Neither calculated nor measured, every value below is a machine-learned model's estimate of what the named method would find. Some random noise has been added.

ML-estimated HSE06 predicts the binding energy for the Ni adatom in the first coordination shell of a single Cr atom replacing W in monolayer WS2 (remark: all defects neutral) to be about 1.8 eV.
For β-Ga2O3 with P substituting for Ga sitting right next to one Mo atom in place of a host Ga atom, ML-estimated HSE06 gives the binding energy (cost of moving the two defects far apart, all species neutral) as about -0.6 eV.
In the case of K(110) on TiC(110) (rock salt structure) with 4.2 atoms of O per square nanometre where the two meet (remark: this method has passed no lab check, and failed one on pairs that react), the relaxed adhesion energy (work per area to split the interface, minimized over which surface keeps the impurity) from ML-estimated r2SCAN+rVV10 is about 1.78 J/m².
ML-estimated HSE06 predicts the pair binding energy for the Al_Cd substitutional defect paired with Sb on the Cd sublattice at nearest-neighbour distance in CdTe (F-43m) (remark: all defects neutral) to be 0.41 eV.
We consider an extra C atom between lattice sites at the interface that SiGe(001) forms with amorphous Al0.6Hf0.4O1.7 (remark: an idealized interface; a learned potential made the glass), for which the ML-estimated r2SCAN energy of segregation (dopant at the optimal interface site minus dopant in the semiconductor) is about -0.82 eV.
Evaluating the defect-pair binding energy for a pair of adjacent defects in β-Si3N4 comprising interstitial Zn and interstitial Mn (remark: all defects neutral) with ML-estimated HSE06 gives about 1.83 eV.
Going by ML-estimated r2SCAN+rVV10, the work of separation after relaxation for a film of Ag(001) on MgF2(110) (rutile structure) with 6.1 atoms/nm² of Cl at the interface (remark: this method failed a lab check: a work of adhesion's change between two substrates) should be 0.30 J/m2.
The predicted binding energy (cost of moving the two defects far apart, all species neutral) for interstitial Co adjacent to the Hf_i defect in β-Ga2O3, using ML-estimated HSE06, is 0.3 eV.
Using ML-estimated r2SCAN, we find that the segregation energy (final minus initial energy as the dopant leaves the semiconductor interior for the best interface site) for a single N atom replacing Si at the interface of Si3Ge(001) with an overlayer of amorphous Al2O3 (remark: an idealized interface; a learned potential made the glass) is -2.4 eV.
The ML-estimated HSE06 prediction for the interstitial binding energy (relative to the existing neutral cluster and a distant neutral interstitial, positive if bound) of a monovacancy with four Ga substituted in its first shell in Si (Fd-3m) with one Cu atom in an interstitial position attached is 2.03 eV.
With the ML-estimated r2SCAN functional, the solute segregation energy (energy with the dopant at its preferred interface site less that with it in the semiconductor) for As occupying one Si site where TiSe (relaxed from COD 1538229) meets Si(001) (remark: an idealized interface) works out to -1.2 eV.
For the Ti interstitial in the first coordination shell of Sc substituting for Ga in GaN (P63mc) (remark: all defects neutral), ML-estimated HSE06 gives the pairwise binding energy as 0.74 eV.
ML-estimated r2SCAN | the N-on-Ge substitution in the interfacial region of amorphous Lu2O3/Ge(001) (remark: an idealized interface; a learned potential made the glass) | segregation energy (final minus initial energy as the dopant leaves the semiconductor interior for the best interface site) | -1.2 eV
For the Co_i defect with one H atom in an interstitial position as its nearest neighbour in orthorhombic Si2N2O, ML-estimated HSE06 gives the neutral complex binding energy as about 2.11 eV.
For a system consisting of an extra Li atom on the monolayer and Si occupying one Se site on neighbouring sites in monolayer WSe2, the ML-estimated HSE06 neutral complex binding energy is 1.6 eV.
